Estimates, from a fitted model

For each compound: ML-estimated band gap [eV]; ML-estimated mean atomic volume [Å³ per atom]; ML-estimated melting point [K]; ML-estimated thermal conductivity k [W/(m K)]; ML-estimated enthalpy of formation [eV/atom]
Li2Ga2GeTe6 is 1.08, 29, 860, 1.60, -0.54
Ga₀.₉₁Ag₁.₀₉Se₂.₀₁ is 1.67, 24, 1100, 0.84, -0.49
Pb₀.₅Sn₂.₅O₄ is 2.23, 16.6, 1200, 2.75, -1.63
TaAl₀.₇Fe₀.₃O₄ is 3.16, 11.0, 1800, 3.43, -3.03
TiV₂O₇ (No. 14) is 2.31, 15.1, 1400, 3.89, -2.61
ordered In₂Se₁.₇₅S₁.₂₅ is 1.90, 27, 1100, 1.48, -0.66
EuSbCuS3 is 1.44, 23, 1100, 0.90, -1.05
Li₀.₉H₈.₁C₇N is 3.92, 9.6, 440, 2.41, -0.08
Hg₀.₉₅S₀.₉₅Ga₀.₀₅P₀.₀₅ is 1.70, 24, 860, 0.53, -0.27
Sr₀.₄₆Ca₀.₅₄RuO₃ is 0.46, 11.7, 1800, 3.18, -2.07
PbZr₀.₉₈Ti₀.₀₂O₃ (No. 161) is 3.66, 14.2, 1700, 1.84, -2.70
Ba₂As₆O₁₁ is 3.76, 16.9, 990, 1.95, -1.87
La₂CoWO₆ (No. 14) is 0.66, 12.6, 2000, 2.53, -2.85
K₂Hg₃(SnO₄)₂ (No. 41) is 2.65, 16.6, 1100, 1.72, -1.33
La₂Co₁.₉₄Mn₀.₀₆Se₂O₃ is 1.40, 16.9, 1700, 2.34, -2.24
CsAuCl₄ (cesium tetrachloroaurate) (No. 15) is 2.44, 31, 550, 0.71, -1.09